Machine-learning estimates, not calculations

| crystal | symmetry | system | theory | remark | result |
|---|---|---|---|---|---|
| 2H-Se2W | P63/mmc | H_i-O_i pair | estimated HSE06 | - | association energy for EF at midgap (positive means attraction) 0.38 eV |
| HfO2 | Pca21 | Be on Hf's site next to Si on Hf's site | ML-HSE06 | - | association energy for (Be_Hf-Si_Hf)′′ formed from Be_Hf′′ + Si_Hf^× (positive means attraction) 0.75 eV |
| alpha-Al2O3 | R-3c | C on O's site next to Nb on Al's site | ML-HSE06 | - | association energy for neutral defects (positive means attraction) 4 eV |
| 2H-WS2 | P63/mmc | In on W's site next to Ta on W's site | estimated HSE06 | shallow levels aren't counted | ε(-2/-3) − Ev 0.97 eV |
| ceria (CeO2) | Fm-3m | B on Ce's site next to Si on Ce's site | ML-estimated HSE06 | shallow levels aren't counted | ε(+3/+2) − Ev 0.49 eV |
| rhombohedral AlLaO3 | - | Si_Al-Sn_Al pair | ML-predicted HSE06 | - | association energy for (Si_Al-Sn_Al)^•• formed from Si_Al^• + Sn_Al^• (positive means attraction) -0.05 eV |
| diamond-cubic Ge | - | B_Ge-O_Ge pair | ML-predicted HSE06 | - | association energy for (B_Ge-O_Ge)^× formed from B_Ge′ + O_Ge^• (positive means attraction) 0.4 eV |
| rock-salt MgO | - | As_O-Li_Mg pair | ML-predicted HSE06 | - | association energy for (As_O-Li_Mg)^•• formed from As_O^••• + Li_Mg′ (positive means attraction) 2.56 eV |
| zinc-blende GaP | - | migration of the bromine interstitial, q = +1 | ML-r2SCAN | - | migration barrier 1.24 eV |
| wurtzite GaN | - | Li_i-O_i pair | estimated HSE06 | - | association energy for (Li_i-O_i)′ formed from Li_i^• + O_i′′ (positive means attraction) 1.5 eV |
| zinc-blende Si0.5Ge0.5 | F-43m | v_Si-Na_i pair, ordered alloy structure | surrogate HSE06 | - | association energy for (v_Si-Na_i)^× formed from v_Si′ + Na_i^• (positive means attraction) 0.77 eV |
| GaAs | F-43m | Hf migration by the interstitial mechanism, zinc-blende, charge +4 | ML-estimated HSE06 | - | migration barrier 2.2 eV |
| 3C-SiC | F-43m | Al on Si's site next to Mg on C's site | estimated HSE06 | shallow levels aren't counted | ε(+2/+1) − Ev 0.45 eV |
| ZrO2 | P42/nmc | He migration by the interstitial mechanism, tetragonal, charge 0 | ML-predicted HSE06 | - | migration barrier 1.27 eV |
| wurtzite ZnO | P63mc | As on O's site next to Si on Zn's site | ML-predicted HSE06 | - | association energy for neutral defects (positive means attraction) 2.47 eV |
| c-In2O3 | - | Ca_In-Cl_O pair | ML-HSE06 | shallow levels aren't counted | ε(+1/0) − Ev 0.33 eV |
| InGaAs2 | P-4m2 | Li migration by the interstitial mechanism, ordered zinc-blende, charge +1 | estimated r2SCAN | - | migration barrier 0.48 eV |
| monoclinic ordered Hf0.5Zr0.5O2 | Pc | Zr_Hf-O_i pair, ordered alloy structure | ML-predicted HSE06 | shallow levels aren't counted | ε(+2/0) − Ev 0.94 eV |
| cubic diamond (C) | - | Si_C-C_i pair | ML-estimated HSE06 | shallow levels aren't counted | ε(-1/-2) − Ev 4.59 eV |
| diamond cubic Si | - | Al_Si-Zn_Si pair | surrogate HSE06 | - | association energy for (Al_Si-Zn_Si)^× formed from Al_Si′ + Zn_Si^• (positive means attraction) 1.16 eV |
| beta-Ga2O3 | C2/m | Cd on Ga's site next to Hf on Ga's site | ML-HSE06 | shallow levels aren't counted | ε(+1/0) − Ev 0.56 eV |
| β-N4Si3 | - | migration of the zinc interstitial, q = +1 | ML-predicted r2SCAN | - | migration barrier 0.09 eV |
| GeO2 | P3121 | H migration by the interstitial mechanism, α-quartz, charge -1 | estimated r2SCAN | - | migration barrier 0.77 eV |
| zinc-blende SeZn | F-43m | H_i-Mn_i pair | surrogate HSE06 | - | association energy for EF at midgap (positive means attraction) 0.39 eV |
| monoclinic indium gallium zinc oxide InGaZnO4 | P2/m | Sc_In-Sc_Zn pair, ordered alloy structure | estimated HSE06 | - | association energy for (Sc_In-Sc_Zn)^• formed from Sc_In^× + Sc_Zn^• (positive means attraction) 0.11 eV |
| cubic O3Y2 | - | complex formed by a niobium atom occupying an yttrium lattice site and vanadium in an interstitial position | estimated HSE06 | - | association energy for (Nb_Y-vanadium_i)′ formed from Nb_Y^× + vanadium_i′ (positive means attraction) 1.01 eV |
| alpha-quartz O2Si | P3221 | C_Si-Te_O pair | ML-HSE06 | - | association energy for (C_Si-Te_O)^•• formed from C_Si^• + Te_O^• (positive means attraction) 2.72 eV |
| cubic InP | F-43m | Fe_i-K_i pair | surrogate HSE06 | - | association energy for (Fe_i-K_i)^•• formed from Fe_i^• + K_i^• (positive means attraction) -0.16 eV |
| rutile O2Sn | P42/mnm | Ga_Sn-W_Sn pair | ML-HSE06 | shallow levels aren't counted | ε(+1/0) − Ev 2.7 eV |
| cubic O3Sc2 | - | As_O-Be_Sc pair | estimated HSE06 | - | association energy for (As_O-Be_Sc)^•• formed from As_O^••• + Be_Sc′ (positive means attraction) 3.36 eV |
| orthorhombic N2OSi2 | - | migration of the bismuth interstitial, q = +1 | ML-estimated HSE06 | - | migration barrier 0.99 eV |
| sphalerite-type CdTe | - | Mo_Cd-Si_Cd pair | surrogate HSE06 | shallow levels aren't counted | ε(+2/0) − Ev 1.28 eV |